## intermetallic Ca18Al4ZnCr (space group Pnma, orthorhombic)
ML-DFT-r2SCAN results
estimated band-gap energy: 0.00 eV

## rubidium lutetium oxide (RbLuO2) (space group R-3m, rhombohedral)
ML-DFT-r2SCAN results
lattice contribution to the thermal conductivity at 300 K (directional average, single isotope per element, r2SCAN + BTE): 9.1 W/(m K)

## sodium indium tin phosphide (NaInSn2P4) (space group Cm, monoclinic)
ML-DFT-r2SCAN results
lattice contribution to the thermal conductivity at 300 K (directional average, single isotope per element, r2SCAN + BTE): 4.4 W/(m K)

## Pm-3n Nb3Pt(100) on P63/mmc LaSeF(10-12)
ML-r2SCAN+rVV10 results
remark: this method failed a lab check
work of separation: 1.95 J m-2

## interface of GaAsSb (25% Sb) with InAlAs (37.5% In) grown on GaAs(001)
ML-HSE06 + spin-orbit coupling results
remark: this method failed a lab check
conduction band offset Ec(second layer) − Ec(first layer): 0.19 eV

## Sr3LuO4 (space group P4/nmm)
ML-DFT-r2SCAN results
E_form: -3.03 eV per atom

## intermetallic Ti6IrCu (space group F4132, cubic), Cu_Ir–Ir_Cu double antisite, charge: 0
ML-DFT-r2SCAN results
antisite pair formation energy (nearby sites): 0.21 eV

## Al2O3 with a crystalline IrAgN2 overlayer, with 2 interfacial O atoms per nm²
ML-DFT-r2SCAN results
remark: a learned potential made the glass; this method failed a lab check
gate electrode EWF: 4.84 eV

## intermetallic Tb2Ru2Ga (space group C2/c, monoclinic), neutral Tb vacancy, Tb-rich
ML-DFT-r2SCAN results
formation energy E_f: 3.52 eV

## Ag (111) on an Al-terminated LiAlO2 (101) (γ-LiAlO2 structure) substrate
ML-r2SCAN+rVV10 with HSE06 band edges results
n-type Schottky barrier height: 3.32 eV

## Ir3Ta on amorphous Al2O3
ML-DFT-r2SCAN results
remark: a learned potential made the glass
unrelaxed work of separation: 2.04 J m-2

## interface of NiSnO3 with NaSbO3 grown on PrScO3(001)
an ML model of a dielectric-dependent hybrid + spin-orbit coupling results
remark: this method failed a lab check
valence band offset Ev(first layer) − Ev(second layer): 0.29 eV